# Values estimated by a neural network (not calculations)

orthorhombic SrZnGa2S5 in P212121 / ML-r2SCAN / incompressibility 45.3 GPa
hexagonal Zr5Al4 in P63/mcm, Al–Zr exchange defect, charge: 0 / ML-r2SCAN / energy cost of swapping two nearby atoms 1.29 eV
triclinic ZnIn2Se2S2 in P1, at T = 300 K / ML-r2SCAN+rVV10 / isotopically pure lattice thermal conductivity 6.4 W/(m·K)
orthorhombic YW in Pmma / ML-r2SCAN / predicted electronic band gap 0.00 eV
ZrTi3N in Pm-3m / ML-r2SCAN / rigidity modulus 73 GPa
tetragonal SrCuF4(001) slab in I4/mcm / ML-r2SCAN+U+rVV10 / valence band maximum below the vacuum level 7.88 eV
two-layer V2PdSe6 slab / ML-r2SCAN+rVV10 (remark: this method failed a lab check) / ideal work of separation 0.378 J m⁻²
bilayer ZrTeS4 / ML-r2SCAN+rVV10 (remark: this method failed a lab check) / ideal work of separation 0.254 J m⁻²
Mg3Sb2(10-11)/MgS(100) heterostructure / ML-r2SCAN+rVV10 with HSE06 band edges / valence band lineup (Mg3Sb2 measured from MgS) 2.48 eV
Fddd RuAl2(001) on Pm-3m CsPbCl3(100) / ML-r2SCAN+rVV10 (remark: this method failed a lab check) / work of separation W_sep 0.75 J m⁻²
monoclinic FeNiSi6 in C2/m, silicon diffusing interstitially, path: the easiest / ML-r2SCAN+rVV10 on a learned potential's paths / migration barrier E_m 0.80 eV
rhombohedral Li4SrP2 in R-3m, Co_Sr / ML-HSE06 (remark: further charges may be stable) / (+/0) thermodynamic transition level above the valence band edge 0.05 eV
CsAcTh2Te4 in R-3m, (0001) surface / ML-r2SCAN / E_surf 0.32 J m⁻²
SrNiF6(11-20) contacted by Ag(110) / ML-r2SCAN+rVV10 with HSE06 band edges (remark: this method failed a lab check) / Schottky barrier to the conduction band 0.54 eV
largely disordered SrNi on top of ZrO2 / ML-r2SCAN (remark: a learned potential made the glass) / work of separation with slabs frozen at the interface geometry 3.30 J m⁻²
orthorhombic SnGeO4 in Cmmm, F_O / ML-r2SCAN with HSE06 band edges (remark: further charges may be stable) / (+/0) thermodynamic transition level above the valence band edge 2.94 eV
rhombohedral MoS2(0001)/ThSiO4(100) heterostructure / ML-r2SCAN+rVV10 with HSE06 band edges / valence band lineup (MoS2 measured from ThSiO4) 2.57 eV
Ge0.90625Si0.09375/Sn0.03125Si0.96875 heterojunction, pseudomorphic on Ge(110) / ML-HSE06 + spin-orbit coupling (remark: this method failed a lab check) / conduction band lineup (Si0.96875Sn0.03125 measured from Si0.09375Ge0.90625) -0.40 eV
amorphous germanium-antimony-tellurium (5 at.% Ge, 10 at.% Sb and 85 at.% Te) / ML-HSE06 (remark: a learned potential made the glass) / predicted bandgap energy with band tails omitted 1.10 eV
In3AlSb4 in P-43m / ML-r2SCAN+rVV10 (remark: without LO-TO splitting) / highest phonon wavenumber at q = 0 (without LO–TO splitting) 294 cm-1
Sr0.5Ta0.5O1.5N0.17 gate dielectric on ML WS2 / ML-r2SCAN with hybrid band edges (remark: a learned potential made the glass; this method failed a lab check) / conduction band lineup (Sr0.5Ta0.5O1.5N0.17 measured from WS2) 2.67 eV
orthorhombic Nb6Cr9Cu7Ru3(010) slab in Cmcm / ML-r2SCAN / vacuum work function 4.43 eV
hexagonal LaCu3Si2 in P6/mmm / ML-r2SCAN / incompressibility 113 GPa
K2Te(111) covered by HfSiO4(101) / ML-r2SCAN+rVV10 (remark: this method failed a lab check) / work of separation W_sep 1.08 J m⁻²
monoclinic BiPO4(011) slab in P21/c / ML-r2SCAN / valence band maximum below the vacuum level 7.51 eV
hexagonal Nb4GaGe3(10-12) slab in P63/mmc / ML-r2SCAN / E_surf 1.84 J m⁻²
rhombohedral Sr2Cr3Hg9Pb2O24 in R3m / ML-r2SCAN+rVV10 / rigidity modulus 16.5 GPa
hexagonal BaZnOS in P63mc / ML-r2SCAN / ε(0) 11.4
t-LaNbO4, W_Nb, under the most favorable growth conditions for the defect / ML-r2SCAN with HSE06 band edges (remark: further charges may be stable) / defect formation energy at mid-gap -1.02 eV
monolayer WSi2N4 on Pt(111) / ML-r2SCAN+rVV10 / unrelaxed interfacial cleavage energy 0.56 J m⁻²
rhombohedral Sr2TiNi3N2F8 in R3m / ML-r2SCAN / predicted electronic band gap 1.26 eV
Bi2Se3(0001)/HfS2(0001) heterostructure / ML-r2SCAN+rVV10 with HSE06 band edges / valence band lineup (Bi2Se3 measured from HfS2) 0.94 eV